Estimated by a model fitted to DFT

Formula & Theory & Remark & W_sep [J m-2] \\
\hline
Ag₂GeS₃(010)/HfSiO₄(100) interface & surrogate r²SCAN+rVV10 & - & 0.4 \\
Zr(0001)/rutile-structured TiO₂(110) & surrogate r²SCAN+rVV10 & this method failed a lab check: a work of adhesion's change between two substrates & 3.3 \\
Tc(0001)/InS(010) interface & surrogate r²SCAN+rVV10 & this method failed a lab check: work of separation & 2.9 \\
Cmcm Nb2B3(010) on P63/mmc Mg(0001) & surrogate r²SCAN+rVV10 & - & 2.7 \\
Al(111)/Er(0001) interface & surrogate r²SCAN+rVV10 & - & 2.7 \\
AgAlSe₂(101)/BaZnO₂(011̄2) interface & surrogate r²SCAN+rVV10 & - & 1.6 \\
Pd(110)/Fe₃Al(100) interface & surrogate r²SCAN+rVV10 & - & 4.5 \\
Sr(001)/W-terminated WC(0001) & surrogate r²SCAN+rVV10 & this method has passed no lab check, and failed one on pairs that react & 1.8 \\